Estimates, from a fitted model

Columns: ML-estimated formation enthalpy [eV/atom]; ML-estimated fusion temperature [K]; ML-estimated shear modulus [GPa]
NbRu3 | -0.18 2298 140
Si19Zr14 | -0.86 2174 100
Ca3PdSe7W | -1.23 1257 19
C5Gd | -0.14 2306 90
Ag0.046Cu0.874Co2.07S4 | -0.50 1268 41
Ca5Ga2S6O26 | -2.31 1220 28
FOSm | -4.18 2456 65
HfAl1.8Zn1.2 | -0.44 1547 77
AsCdO4Rb | -1.73 1247 21
As2SSb2 | -0.11 745 21
lead bromide iodide | -0.77 646 7.9
Br3NTm2 | -2.16 1337 19
Ge31Ni17 | -0.21 981 47
Li(CuS)2 | -0.65 1141 24
Al2SnO4 | -2.81 1507 42
CaLa2NiO5 | -3.06 2216 66